Machine-learning estimates, not calculations

ML-HSE06 predicts that the 1NN complex of Be occupying one Zr site with an extra F atom between lattice sites in monoclinic ZrO2 has a binding energy evaluated at the host's own trapped hole's level of -0.38 eV.
ML-estimated HSE06 predicts that the As_O substitutional defect and Zn substituting for Al on neighbouring sites in alpha-Al2O3 (R-3c) has a binding energy of the pair in charge state -1 of 0.36 eV.
ML-estimated HSE06 gives substitutional Nb on the Ge sublattice next to S in place of one Ge atom in germanium a fixed-charge binding energy (q = 0) of 1.33 eV.
ML-predicted HSE06 gives interstitial Cl and a single Sn atom replacing Y side by side in C-type Y2O3 a binding energy (positive if they attract) (Sn_Y(+1) + Cl_i(+2) → Sn_Y–Cl_i(+3)) of -0.2 eV.
surrogate HSE06 gives Re on Hf's site next to a vacancy of Hf in m-HfO2 a fixed-charge binding energy for Re_Hf(+3) + v_Hf(0) → Re_Hf–v_Hf(+3) of -0.13 eV.
estimated HSE06 predicts that a complex of Cl occupying one N site and F at a site normally held by O at nearest-neighbour separation in Si2N2O (Cmc21) has a stabilization energy of the pair in Cl_N(+2) + F_O(+1) → Cl_N–F_O(+3) of -0.99 eV.
ML-predicted HSE06 predicts that a Mg_Zn substitution paired with Na at a Zn site in zinc-blende ZnS (F-43m) has a binding energy of the complex formed via Mg_Zn(0) + Na_Zn(-1) + h⁺ → Mg_Zn–Na_Zn(0) of 0.09 eV.
estimated HSE06 gives the C_O-S_O pair in alpha-quartz GeO2 (P3121) a binding energy (positive if they attract) (between neutral defects) of 0.99 eV.
ML-estimated HSE06 predicts that the La vacancy adjacent to a vacancy left by a missing La atom in rhombohedral LaAlO3 (R-3c) has a charge-conserving binding energy for v_La(-2) + v_La(-2) → v_La–v_La(-4) of 0.24 eV.
ML-HSE06 gives Cl on O's site next to Ti on Hf's site in hafnon, HfSiO4 a binding energy of the complex formed via Cl_O(+1) + Ti_Hf(0) → Cl_O–Ti_Hf(+1) of 0.54 eV.
surrogate HSE06 predicts that a complex of Ba on the Zn site and Li substituting for Zn in crystalline InGaZnO4, with Ga and Zn ordered in rows has a pair binding energy (Ba_Zn(0) + Li_Zn(-1) → Ba_Zn–Li_Zn(-1)) of 0.23 eV.
estimated HSE06 predicts that the Sr_Si-Y_Si pair in beta-Si3N4 has an energy lowering upon pairing, Sr_Si(-1) + Y_Si(-1) → Sr_Si–Y_Si(-2) of 0.13 eV.
ML-HSE06 gives the first-neighbour pair formed by La at a site normally held by Ga and one Cu atom in place of a host Ga atom in β-Ga2O3 a pair binding energy (Cu_Ga(+1) + La_Ga(+1) → Cu_Ga–La_Ga(+2)) of 0.33 eV.
ML-predicted HSE06 predicts that a P_Sn substitution beside nitrogen substituting for oxygen in alpha-SnO (P4/nmm) has a binding energy (positive if they attract) (between neutral defects) of 1.21 eV.
ML-estimated HSE06 gives a Li atom occupying a C site paired with P at a C site in 4H-SiC a binding energy (positive if they attract) (Li_C(-1) + P_C(+1) → Li_C–P_C(0)) of 0.76 eV.
ML-predicted HSE06 gives a nearest-neighbor pair of substitutional Hf on the Sr sublattice and B on the Ti site in tetragonal SrTiO3 a binding energy of the complex formed via B_Ti(+1) + Hf_Sr(+2) → B_Ti–Hf_Sr(+3) of 0.2 eV.